Output of a DFT surrogate for known or invented materials:

According to ML-DFT-r2SCAN, Mg2ScO2(PO4) (C2/c) has an electron effective mass of 4.7 m_e. According to ML-DFT-PBEsol, ScRh3Ge2 (P-3m1, no. 164) has a bulk modulus of 188 GPa.